In3AlO (space group Cmcm) by ML-DFT (r2SCAN) => 400–700 nm absorption cross section per volume of a sphere in water in the small-particle limit 9.5 μm²/μm³
tetragonal W$_2$Ni$_2$Hf (space group P4/mbm) by ML-DFT (r2SCAN) => 400–700 nm absorption cross section per volume of a sphere in water in the small-particle limit 11.0 μm²/μm³